Neither calculated nor measured, every value below is a machine-learned model's estimate of what the named method would find. Some random noise has been added.

Going by surrogate HSE06, the neutral complex binding energy for one Cl atom adsorbed on the sheet in the first coordination shell of one C atom adsorbed on the sheet in monolayer MoS2 should be 0.5 eV.
The value we adopt for the surrogate HSE06 binding energy (cost of moving the two defects far apart, all species neutral) of a pair of adjacent defects in crystalline InGaZnO4, with Ga and Zn ordered in rows comprising B occupying one Ga site and O at an interstitial site is about 0.8 eV.
At the surrogate r2SCAN level, the work of separation after relaxation for Ni(111) bonded to VN(110) (rock salt structure) with a sheet density of 1.2e15 H atoms per cm² in between (remark: not checked against measurements) is about 1.7 J/m2.
Based on surrogate r2SCAN, the best-site segregation energy for one Sb atom in place of a host Ge atom at the interface of ZrGe on Ge(001) (remark: an idealized interface) is estimated at -1.10 eV.
